Surrogate-model predictions

* SiC, S on the C site paired with a C vacancy with charge +1, 4H: ML-r2SCAN migration barrier 4.18 eV